Machine-learning estimates, not calculations

The hydrogen–phosphorus complex (H_{i}–P_{C}) in C [Fd-3m] was studied in ML-estimated hybrid DFT (HSE06) (remark: shallow levels aren't counted), where its transition level below conduction band (+1/0) equals 3.08 eV. The lithium–bromine complex (Li_{Al}–Br_{O}) in θ-Al2O3 was studied in ML-predicted hybrid DFT (HSE06) (remark: shallow levels aren't counted), where its transition level above valence band (0/-1) equals 1.81 eV. Within ML-estimated hybrid DFT (HSE06), the cobalt–aluminum complex (Co_{i}–Al_{In}) in cubic In2O3 (remark: shallow levels aren't counted) is found to have a transition level above valence band (+2/+1) of 2.06 eV. Within ML-estimated hybrid DFT (HSE06), diffusion of interstitial vanadium in bulk 2H-S2W [P63/mmc] (1+ charge state) is found to have a migration barrier of 1.11 eV. Within ML-hybrid DFT (HSE06), the scandium–niobium complex (Sc_{Si}–Nb_{Si}) in quartz (O2Si) [P3221] is found to have a binding energy (positive if they attract) (Nb_Si(-1) + Sc_Si(-1) → Nb_Si–Sc_Si(-2)) of -0.48 eV. Diffusion of interstitial niobium in bixbyite O3Sc2 [Ia-3] (2+ charge state) was studied in surrogate hybrid DFT (HSE06), where its migration barrier equals 2.3 eV. Within surrogate hybrid DFT (HSE06), the hydrogen–iron complex (H_{i}–Fe_{i}) in zinc-blende AsGa [F-43m] is found to have a binding energy (positive if they attract) (Fermi level at the valence band's top) of -0.17 eV. The manganese–manganese complex (Mn_{i}–Mn_{i}) in diamond cubic Si was studied in estimated hybrid DFT (HSE06), where its binding energy (positive if they attract) (Mn_i(0) + Mn_i(0) → Mn_i–Mn_i(0)) equals 1.13 eV. Diffusion of interstitial rhenium in wurtzite OZn [P63mc] (neutral charge state) was studied in estimated DFT (r2SCAN), where its migration barrier equals 1.2 eV. Within estimated hybrid DFT (HSE06), the nitrogen–beryllium complex (N_{i}–Be_{Zr}) in zircon (O4SiZr) (remark: shallow levels aren't counted) is found to have a transition level above valence band (-3/-4) of 5.84 eV. Within ML-estimated hybrid DFT (HSE06), the fluorine–boron complex (F_{i}–B_{Si}) in sinoite (N2OSi2) (remark: shallow levels aren't counted) is found to have a transition level above valence band (0/-1) of 2.19 eV. The copper–niobium complex (Cu_{i}–Nb_{Hf}) in m-HfO2 was studied in ML-estimated hybrid DFT (HSE06), where its binding energy (positive if they attract) (between neutral defects) equals 1.23 eV. Within ML-estimated hybrid DFT (HSE06), the chromium–yttrium complex (Cr_{i}–Y_{Si}) in β-N4Si3 is found to have a binding energy (positive if they attract) (Y_Si(-1) + Cr_i(-1) → Y_Si–Cr_i(-2)) of 0.11 eV. The chlorine–indium complex (Cl_{i}–In_{Ge}) in diamond-cubic Ge was studied in ML-hybrid DFT (HSE06), where its binding energy (positive if they attract) (Fermi level at the conduction band's bottom) equals 0.47 eV. Na on Ga's site next to Ti on Ga's site in beta-Ga2O3 [C2/m] was studied in ML-predicted hybrid DFT (HSE06), where its binding energy (positive if they attract) (Na_Ga(+1) + Ti_Ga(+1) → Na_Ga–Ti_Ga(+2)) equals 0.09 eV. Within ML-DFT (r2SCAN), the oxygen–vacancy pair moving on the silver sublattice in fcc Ag [Fm-3m] is found to have a migration barrier of 0.46 eV. Within ML-hybrid DFT (HSE06), the beryllium–indium complex (Be_{i}–In_{Al}) in wurtzite AlN is found to have a binding energy (positive if they attract) (Fermi level at mid-gap) of 0.15 eV. Within ML-hybrid DFT (HSE06), Mn on Ti's site next to Y on Ti's site in anatase TiO2 [I41/amd] is found to have a binding energy (positive if they attract) (between neutral defects) of 0.47 eV. Within estimated hybrid DFT (HSE06), the tantalum–silicon complex (Ta_{Ga}–Si_{N}) in wurtzite GaN is found to have a binding energy (positive if they attract) (Si_N(+1) + Ta_Ga(+2) → Si_N–Ta_Ga(+3)) of -0.42 eV. Within estimated hybrid DFT (HSE06), the nitrogen–fluorine complex (N_{i}–F_{i}) in 4H-CSi is found to have a binding energy (positive if they attract) (F_i(-1) + N_i(-1) → F_i–N_i(-2)) of 0.45 eV. Within estimated hybrid DFT (HSE06), the titanium–titanium complex (Ti_{Mo}–Ti_{Mo}) in 2H-MoS2 [P63/mmc] is found to have a binding energy (positive if they attract) (Fermi level at the valence band's top) of 0.12 eV. The tantalum–fluorine complex (Ta_{Zn}–F_{O}) in GaInO4Zn [P2/m] (modeled as an ordered alloy) was studied in ML-predicted hybrid DFT (HSE06), where its binding energy (positive if they attract) (F_O(+1) + Ta_Zn(+1) → F_O–Ta_Zn(+2)) equals -0.34 eV. Within surrogate hybrid DFT (HSE06), Al on Hf's site next to Cd on Hf's site in HfZrO4 [Pc] (an ordered alloy) is found to have a binding energy (positive if they attract) (Al_Hf(-1) + Cd_Hf(-4) → Al_Hf–Cd_Hf(-5)) of 0.01 eV. Within surrogate hybrid DFT (HSE06), Si on N's site next to interstitial Ni in BN [F-43m] is found to have a binding energy (positive if they attract) (Fermi level at the conduction band's bottom) of 0.65 eV. Within ML-predicted DFT (r2SCAN), diffusion of interstitial lutetium in zinc-blende AsB [F-43m] (1+ charge state) is found to have a migration barrier of 2.19 eV. Within ML-hybrid DFT (HSE06), diffusion of interstitial hydrogen in rutile O2Sn [P42/mnm] (1- charge state) is found to have a migration barrier of 0.8 eV. Diffusion of interstitial arsenic in orthorhombic F3Y [Pnma] (1- charge state) was studied in estimated hybrid DFT (HSE06), where its migration barrier equals 0.7 eV. Within ML-predicted hybrid DFT (HSE06), Ca on La's site next to Se on O's site in rhombohedral LaAlO3 [R-3c] is found to have a binding energy (positive if they attract) (Ca_La(-1) + Se_O(+4) → Ca_La–Se_O(+3)) of 1.2 eV. The iron–fluorine complex (Fe_{i}–F_{i}) in ceria (CeO2) was studied in ML-predicted hybrid DFT (HSE06) (remark: shallow levels aren't counted), where its transition level above valence band (0/-1) equals 3.12 eV. Within surrogate hybrid DFT (HSE06), the scandium–carbon complex (Sc_{Mg}–C_{O}) in rock-salt MgO (remark: shallow levels aren't counted) is found to have a transition level above valence band (0/-1) of 3.74 eV. The tin–silicon complex (Sn_{Ca}–Si_{Ca}) in fluorite CaF2 was studied in surrogate hybrid DFT (HSE06) (remark: shallow levels aren't counted), where its transition level above valence band (+2/0) equals 6.32 eV. The chlorine–boron complex (Cl_{As}–B_{Ga}) in CuAu-type In0.5Ga0.5As (modeled as an ordered alloy) was studied in ML-hybrid DFT (HSE06), where its binding energy (positive if they attract) (between neutral defects) equals 0.24 eV.